CrNa2AsO4 in #4
functional: ML-r²SCAN
r2SCAN gap without the coupling: 2.44 eV

BiLiK2Se2 in #72
functional: ML-r²SCAN
r2SCAN gap without the coupling: 0.68 eV

yttrium oxyorthogermanate in #1
functional: ML-r²SCAN
r2SCAN gap without the coupling: 4.24 eV

C4H6EuN3O7 in #5
functional: ML-r²SCAN
r2SCAN gap without the coupling: 0.68 eV